Crystal	Space group	Case	Method	Remark	Result
Rb2PbUSe4	P2/m	-	ML-r2SCAN+rVV10	-	electron effective mass m* 6.2 mₑ
Rb6Ca6U3NbVS24	No. 12	-	ML-r2SCAN+rVV10	without LO-TO splitting	highest phonon wavenumber at q = 0 (without LO–TO splitting) 446 cm-1
As2Te2S	No. 166	(10-11) surface, from the bulk band edges	ML-r2SCAN+rVV10	-	ionization potential 5.13 eV
Ti2NSi3	No. 20	-	ML-r²SCAN	without LO-TO splitting	highest phonon wavenumber at q = 0 (without LO–TO splitting) 598 cm-1
Y4Hf4TiMoIr6	No. 123	-	ML-r²SCAN	-	predicted electronic band gap 0.00 eV
HfAl3/Si(111) contact	-	-	ML-r2SCAN with HSE06 band edges	this method failed a lab check	Schottky barrier to the conduction band 0.43 eV
MnBi2Se4 homobilayer	-	-	ML-r2SCAN+rVV10	this method failed a lab check	work of separation W_sep 0.296 J m⁻²
Ti3Ga on amorphous Al2O3	-	-	ML-r²SCAN	a learned potential made the glass	work of adhesion W_ad for rigid separation 2.59 J m⁻²